Estimates for ideal, clean interfaces

LiZnP(110) covered by LiPb(01-12) / ML-predicted r²SCAN+rVV10 (remark: this method failed a lab check: work of separation) / work of separation 0.68 J/m²
ThSe(100) covered by Pd3B(110) / ML-predicted r²SCAN+rVV10 / work of separation 2.52 J/m²
ε-GaSe(0001) covered by Sr2ZnN2(001) / ML-predicted r²SCAN+rVV10 / work of separation 0.45 J/m²
P63/mmc Co(0001) on Fm-3m CoSi2(111) / ML-predicted r²SCAN+rVV10 / work of separation 4.01 J/m²
Ca(100) covered by Al(111) / ML-predicted r²SCAN+rVV10 / work of separation 1.48 J/m²
LaRh2(111) covered by Zr(10-10) / ML-predicted r²SCAN+rVV10 / work of separation 3.37 J/m²
Pnma GeSe(100) on R-3m RbYS2(10-14) / ML-predicted r²SCAN+rVV10 / work of separation 0.36 J/m²
La4Ti3O12(0001) covered by WS2(0001) / ML-predicted r²SCAN+rVV10 / work of separation 0.5 J/m²
Ca(001) deposited on PtSi(210) / ML-predicted r²SCAN+rVV10 (remark: this method has passed no lab check, and failed one on pairs that react) / work of separation 2.58 J/m²
B6P(0001) covered by Ti2AlC(0001) / ML-predicted r²SCAN+rVV10 (remark: this method failed a lab check: work of separation) / work of separation 5.8 J/m²
InBi(102) covered by Hf3Si2(110) / ML-predicted r²SCAN+rVV10 / work of separation 2.43 J/m²
Ni2Ge(101) covered by LaCu2(10-10) / ML-predicted r²SCAN+rVV10 / work of separation 3.12 J/m²
Ti(0001) deposited on NaTaO3(120) / ML-predicted r²SCAN+rVV10 (remark: this method failed a lab check: a work of adhesion's change between two substrates) / work of separation 2.27 J/m²
NiO(100) covered by ScGe(111) / ML-predicted r²SCAN+rVV10 (remark: this method failed a lab check: work of separation) / work of separation 1.09 J/m²
rhombohedral GeTe(11-20) covered by NiSi(001) / ML-predicted r²SCAN+rVV10 (remark: this method failed a lab check: work of separation) / work of separation 1.38 J/m²
Ge2Sb2Te5(0001) covered by Se(10-10) / ML-predicted r²SCAN+rVV10 / work of separation 0.25 J/m²